Estimated by a model fitted to DFT

SmRh (110) deposited on LiNbO₂ (0001) by ML-estimated r²SCAN+rVV10 (remark: this method failed a lab check: work of separation) -> work of separation 1.5 J/m²
Bi₂Al₄O₉ (001) deposited on Zn₃P₂ (001) by ML-estimated r²SCAN+rVV10 -> work of separation 0.7 J/m²
WSi₂ (001) deposited on cubic GaN (110) by ML-estimated r²SCAN+rVV10 (remark: this method failed a lab check: work of separation) -> work of separation 3.2 J/m²
Re(0001) on VSi2(0001) (C40 structure) by ML-estimated r²SCAN+rVV10 (remark: this method has passed no lab check, and failed one on pairs that react) -> work of separation 4.9 J/m²
Ta₅N₆ (10-10) deposited on KAlF₄ (001) by ML-estimated r²SCAN+rVV10 (remark: this method failed a lab check: work of separation) -> work of separation 0.8 J/m²
P41212 Ti5Si4(100) on P63/mmc NbSe2(0001) by ML-estimated r²SCAN+rVV10 -> work of separation 1.9 J/m²
HfN (100) deposited on In (001) by ML-estimated r²SCAN+rVV10 -> work of separation 1.4 J/m²
Ir (100) deposited on TmTl (111) by ML-estimated r²SCAN+rVV10 -> work of separation 4.1 J/m²
BaO (100) deposited on KF (100) by ML-estimated r²SCAN+rVV10 -> work of separation 0.6 J/m²
Fm-3m ZrO2(110) on Pnma P2O5(100) by ML-estimated r²SCAN+rVV10 -> work of separation 0.5 J/m²
Nb₃Te₄ (10-10) deposited on AgYTe₂ (001) by ML-estimated r²SCAN+rVV10 (remark: this method failed a lab check: work of separation) -> work of separation 0.7 J/m²
Ti₃AlN (111) deposited on TiRu (111) by ML-estimated r²SCAN+rVV10 -> work of separation 4.8 J/m²